Estimates for ideal, clean interfaces

When a Ta2AlC(0001)/Au(111) junction is calculated with ML-predicted r2SCAN+rVV10, the work of separation W_sep is 4.1 J/m2.
We ran ML-predicted r2SCAN+rVV10 on P4/mmm PdHg(111) on Fm-3m InTe(111) and found that its work of separation W_sep is 1.73 J/m2.
When C2/c Pd5B2(201) on I41/amd YSi2(101) is calculated with ML-predicted r2SCAN+rVV10, the work of separation W_sep is 3.39 J/m2.
When the Ta-terminated TaN(0001) (ε-TaN type)–NiAl(110) interface is calculated with ML-predicted r2SCAN+rVV10 (remark: this method has passed no lab check, and failed one on pairs that react), the work of separation W_sep is 4.99 J/m2.
When a NiS(11-20)/LiTl(110) junction is calculated with ML-predicted r2SCAN+rVV10, the work of separation W_sep is 1.54 J/m2.
When an α-W(110)/AgAlS2(103) junction is calculated with ML-predicted r2SCAN+rVV10 (remark: this method failed a lab check: work of separation), the work of separation W_sep is 2.39 J/m2.
When a Cu3Au(100)/cubic BN(110) junction is calculated with ML-predicted r2SCAN+rVV10 (remark: this method failed a lab check: work of separation), the work of separation W_sep is 1.51 J/m2.
When a DyH2(111)/FeF2(001) junction is calculated with ML-predicted r2SCAN+rVV10 (remark: this method failed a lab check: work of separation), the work of separation W_sep is 2.2 J/m2.
When a ScGe(111)/hexagonal GaN(11-20) junction is calculated with ML-predicted r2SCAN+rVV10 (remark: this method failed a lab check: work of separation), the work of separation W_sep is 2.16 J/m2.
When Fd-3m Pd13Te3(100) on Pnnm NiSb2(101) is calculated with ML-predicted r2SCAN+rVV10, the work of separation W_sep is 2.34 J/m2.
When an Ir(110)/Ti2N(210) junction is calculated with ML-predicted r2SCAN+rVV10, the work of separation W_sep is 5.31 J/m2.
When a ZnO(11-20)/ThCu2P2(10-11) junction is calculated with ML-predicted r2SCAN+rVV10, the work of separation W_sep is 1.51 J/m2.